Estimates for ideal, clean interfaces

Pnnm PtGe2(110) on P4/nmm ZrSiS(001) | ML-estimated r2SCAN+rVV10 | work per unit area to separate the interface into two free surfaces: 0.54 J/m²
Fe(110) on YB6(111) (calcium hexaboride structure) | ML-estimated r2SCAN+rVV10 (remark: this method has passed no lab check, and failed one on pairs that react) | reversible work per unit area to separate the interface into two free surfaces: 3.15 J/m²
Cmcm ZrSi(010) on Pnma GeSe(001) | ML-estimated r2SCAN+rVV10 (remark: this method failed a lab check: work of separation) | work per unit area to separate the interface into two free surfaces: 0.81 J/m²
ScSb(100) on a Ca₃PN(100) substrate | ML-estimated r2SCAN+rVV10 (remark: this method failed a lab check: work of separation) | work per unit area to separate the interface into two free surfaces: 1.22 J/m²
AlTi₄N₃(0001) on a Sr(10-11) substrate | ML-estimated r2SCAN+rVV10 | work per unit area to separate the interface into two free surfaces: 2 J/m²
ZrTe₂(0001) on a HoRh(110) substrate | ML-estimated r2SCAN+rVV10 | work per unit area to separate the interface into two free surfaces: 1.49 J/m²
TiH₂(101) on a Pa(110) substrate | ML-estimated r2SCAN+rVV10 | work per unit area to separate the interface into two free surfaces: 2.4 J/m²
Ca₂Nb₂O₇(110) on an YAlO₃(001) substrate | ML-estimated r2SCAN+rVV10 | work per unit area to separate the interface into two free surfaces: 0.93 J/m²
Fm-3m MgS(100) on Fm-3m BaS(100) | ML-estimated r2SCAN+rVV10 | work per unit area to separate the interface into two free surfaces: 0.44 J/m²
LuIr₂(100) on a V(110) substrate | ML-estimated r2SCAN+rVV10 | work per unit area to separate the interface into two free surfaces: 4.91 J/m²
P63/mmc Mg(10-10) on Pmmn Cu3Sn(100) | ML-estimated r2SCAN+rVV10 | work per unit area to separate the interface into two free surfaces: 1.76 J/m²
ZrMo₂(100) on a hexagonal GaN(10-10) substrate | ML-estimated r2SCAN+rVV10 (remark: this method failed a lab check: work of separation) | work per unit area to separate the interface into two free surfaces: 3.21 J/m²
Ag(001) on CaTiO₃(100) | ML-estimated r2SCAN+rVV10 (remark: this method failed a lab check: a work of adhesion's change between two substrates) | reversible work per unit area to separate the interface into two free surfaces: 0.72 J/m²
CoSi(110) on a Mo₅Ge₃(110) substrate | ML-estimated r2SCAN+rVV10 | work per unit area to separate the interface into two free surfaces: 3.48 J/m²
AlF₃(11-20) on a trigonal GeO₂(01-11) substrate | ML-estimated r2SCAN+rVV10 | work per unit area to separate the interface into two free surfaces: 1.32 J/m²
I4/m Nb5Se4(100) on Pbca HfO2(010) | ML-estimated r2SCAN+rVV10 (remark: this method failed a lab check: work of separation) | work per unit area to separate the interface into two free surfaces: 0.37 J/m²
Zr₂Ni(211) on an IrGe(101) substrate | ML-estimated r2SCAN+rVV10 | work per unit area to separate the interface into two free surfaces: 4.2 J/m²
MoP₂(021) on a cubic TaN(100) substrate | ML-estimated r2SCAN+rVV10 | work per unit area to separate the interface into two free surfaces: 2.41 J/m²
cubic CdSe(110) on a rhombohedral Al₂O₃(0001) substrate | ML-estimated r2SCAN+rVV10 | work per unit area to separate the interface into two free surfaces: 0.78 J/m²
IrGe₄(0001) on a MgB₂(0001) substrate | ML-estimated r2SCAN+rVV10 | work per unit area to separate the interface into two free surfaces: 3.27 J/m²
Sc₅Ge₃(10-10) on a BaO(100) substrate | ML-estimated r2SCAN+rVV10 (remark: this method failed a lab check: work of separation) | work per unit area to separate the interface into two free surfaces: 1.57 J/m²
NaAlF₄(010) on a ZnTe(110) substrate | ML-estimated r2SCAN+rVV10 | work per unit area to separate the interface into two free surfaces: 0.19 J/m²
PtGe(101) on a Ba₂PCl(0001) substrate | ML-estimated r2SCAN+rVV10 (remark: this method failed a lab check: work of separation) | work per unit area to separate the interface into two free surfaces: 0.59 J/m²
TbHg(111) on a NbSi₂(10-11) substrate | ML-estimated r2SCAN+rVV10 | work per unit area to separate the interface into two free surfaces: 2.93 J/m²
In(101) on a Ba₃MgNb₂O₉(0001) substrate | ML-estimated r2SCAN+rVV10 (remark: this method failed a lab check: work of separation) | work per unit area to separate the interface into two free surfaces: 1.02 J/m²
I4/mcm Ir3Si(001) on Cmcm Ta3N5(110) | ML-estimated r2SCAN+rVV10 (remark: this method failed a lab check: work of separation) | work per unit area to separate the interface into two free surfaces: 2.59 J/m²
AlB2-type YSi₂(10-10) on a Zr(10-11) substrate | ML-estimated r2SCAN+rVV10 | work per unit area to separate the interface into two free surfaces: 3.68 J/m²
SrRuO₃(100) on a Co₂MnSi(110) substrate | ML-estimated r2SCAN+rVV10 | work per unit area to separate the interface into two free surfaces: 2.55 J/m²
P63/mmc Lu(0001) on P6/mmm YSi2(10-11) | ML-estimated r2SCAN+rVV10 | work per unit area to separate the interface into two free surfaces: 2.48 J/m²
Zr₅Al₃C(10-10) on a PaIr₃(100) substrate | ML-estimated r2SCAN+rVV10 | work per unit area to separate the interface into two free surfaces: 5.45 J/m²
CoAl(110) on Pb-terminated PbTiO₃(100) | ML-estimated r2SCAN+rVV10 (remark: this method failed a lab check: a work of adhesion's change between two substrates) | reversible work per unit area to separate the interface into two free surfaces: 1.32 J/m²
InI(010) on a MgSb₂O₆(100) substrate | ML-estimated r2SCAN+rVV10 | work per unit area to separate the interface into two free surfaces: 0.54 J/m²